Predictions of a model fitted to DFT for materials that may not exist (not first-principles results):

Calculations on the β-Al0.25In0.25Ga1.5O3/β-YIn0.5Ga0.5O3 heterojunction grown on β-Ga2O3(010) with an ML model of a dielectric-dependent hybrid + SOC (remark: this method failed a lab check) yield a valence band lineup (β-Al0.25In0.25Ga1.5O3 measured from β-YIn0.5Ga0.5O3) of -0.04 eV. With an ML model of a dielectric-dependent hybrid + SOC, we obtain for the BaSn0.25Ti0.75O3/BaTiO3 heterojunction grown on PbHfO3(001) (remark: this method failed a lab check) a valence band lineup (BaSn0.25Ti0.75O3 measured from BaTiO3) of -0.24 eV. Calculations on the K0.5Ag0.5NbO3/NaSbO3 heterojunction grown on K0.5Ag0.5TaO3(001) with an ML model of a dielectric-dependent hybrid + SOC (remark: this method failed a lab check) yield a valence band lineup (K0.5Ag0.5NbO3 measured from NaSbO3) of 0.96 eV. With an ML model of a dielectric-dependent hybrid + SOC, we obtain for the β-Al0.5In0.5GaO3/β-(Al0.125Ga0.875)2O3 heterojunction grown on β-Al0.75Ga1.25O3(001) (remark: this method failed a lab check) a valence band lineup (β-Al0.5In0.5GaO3 measured from β-Al0.25Ga1.75O3) of 0.30 eV.